ML-r²SCAN with HSE06 band edges gives a substitutional magnesium impurity at the copper site in Cu<sub>3</sub>Ag<sub>3</sub>P<sub>2</sub>S<sub>8</sub> (P1, no. 1) (in the growth environment that most promotes this defect) (remark: further charges may be stable) a ΔH<sub>f</sub> (E<sub>F</sub> = E<sub>VBM</sub> + E<sub>g</sub>/2) of 1.08 eV.
ML-HSE06 on a learned potential's paths predicts that zinc vacancy (V<sub>Zn</sub>) diffusion in MnZnO<sub>2</sub> (R-3m, no. 166) (ion charge: 1, path: the easiest) has a diffusion barrier of 0.55 eV.
ML-r2SCAN meta-GGA predicts that AlGaSb<sub>2</sub>(001) covered by TaNi<sub>3</sub> has an interfacial energy of 0.78 J m⁻².
ML-r2SCAN meta-GGA predicts that Nb<sub>3</sub>RuB<sub>4</sub> (R-3m, no. 166) has an intrinsic resistivity at 300 K of 30.6 uOhm cm.
ML-r²SCAN+rVV10 predicts that CsRbIn2Br8 (I-4) has an effective mass of electrons of 0.53 mₑ.
ML-r²SCAN+rVV10 with HSE06 band edges gives monolayer MoSi2N4 on WSi2(110) (remark: this method failed a lab check) an electron Schottky barrier of 0.38 eV.
ML-r²SCAN+U gives CoAcSrO<sub>4</sub> (I4mm, no. 107) (at T = 300 K) an isotopically pure lattice thermal conductivity of 7.7 W/(m·K).
ML-HSEsol predicts that HgGa2Sb3H3Hf (Cmc21) has an ε(0) of 16.0.
an ML model of a learned potential gives a-Al<sub>0.47</sub>Si<sub>0.46</sub>Ti<sub>0.07</sub>O<sub>1.765</sub> a mass density (ρ) of 2.51 g/cc.
ML-r²SCAN+rVV10 gives a cubic Cu<sub>3</sub>TaSe<sub>4</sub>(110)/rhombohedral KYS<sub>2</sub>(10-14) junction (remark: this method failed a lab check) a work of separation of 0.69 J m⁻².
ML-r2SCAN meta-GGA predicts that SnGa<sub>2</sub>CaN<sub>4</sub> (P6<sub>3</sub>, no. 173) has an ε<sub>elec</sub> from r2SCAN of 5.86.
ML-r²SCAN with HSE06 band edges predicts that a substitutional phosphorus impurity at the carbon site in MgB<sub>2</sub>C<sub>2</sub> (Cmce, no. 64) (remark: further charges may be stable) has a (0/+) charge transition level above the VBM of 1.72 eV.
ML-r2SCAN meta-GGA predicts that Ti and Zr on each other's sites in TiZr<sub>4</sub>N<sub>4</sub> (Immm, no. 71) (charge: 0) has an energy required to interchange two atoms on nearby lattice sites of -0.02 eV.
ML-r2SCAN meta-GGA gives Pd<sub>3</sub>CuV<sub>4</sub>C<sub>4</sub> (R-3, no. 148) a shear modulus G of 91 GPa.
ML-HSE06 hybrid DFT predicts that Mg9H36Ir4Rh2 (R3m) has an estimated band gap of 3.71 eV.
ML-r2SCAN meta-GGA predicts that a-Zr<sub>0.28</sub>Si<sub>0.72</sub> (2.450 g/cc) (remark: a learned potential made the glass) has an ε<sub>s</sub> of 19.5.
ML-r²SCAN+rVV10 predicts that Bi<sub>2</sub>InSmCaSrO<sub>10</sub> (P2<sub>1</sub>, no. 4) has a bulk modulus K of 141 GPa.
ML-r2SCAN meta-GGA gives the (001) surface of Cu2Zn (P42/mnm) a surface energy σ of 1.45 J m⁻².
ML-r²SCAN and r²SCAN+rVV10 predicts that Mg2ZnTe3 (P-1) has an ε(0) of 8.2.
ML-r²SCAN with hybrid band edges predicts that 1L-WSe<sub>2</sub> with a Zr<sub>0.9</sub>Sr<sub>0.1</sub>O<sub>1.9</sub> overlayer (remark: a learned potential made the glass; this method failed a lab check) has a ΔE<sub>c</sub> (insulator relative to the semiconductor) of 1.55 eV.
ML-r²SCAN+rVV10 predicts that a K(110)/scheelite-structured LiYF<sub>4</sub>(112) stack (remark: this method failed a lab check) has a work of separation of 0.25 J m⁻².
an ML model of the study of adsorption in HSE06+D4 (starting from r²SCAN's structures) predicts that the (131) surface of Pt<sub>3</sub>MgO<sub>6</sub> (Cmmm, no. 65) has an energy of adsorption of OH from the D4-corrected HSE06 hybrid functional of 0.03 eV.
ML-r²SCAN+rVV10 with HSE06 band edges gives a Cr(110)/wolframite-structured InTaO<sub>4</sub>(010) stack an electron Schottky barrier of 1.14 eV.
ML-r²SCAN+U and HSE06 predicts that V<sub>10</sub>TlTm<sub>3</sub>Li<sub>4</sub>O<sub>32</sub> (P4bm, no. 100) has a high-frequency dielectric constant of 3.63.